A fitted model's guesses for real and hypothetical materials (not first-principles results)

[ML-r²SCAN] TmNiPO (space group P4/nmm): wavelength of the reflectance dip = 564 nm
[ML-r²SCAN+rVV10] P63/mmc Ti2AlN(0001) on P63/mmc Zr(10-10): Φ(Ti2AlN) − Φ(Zr) = 1.06 eV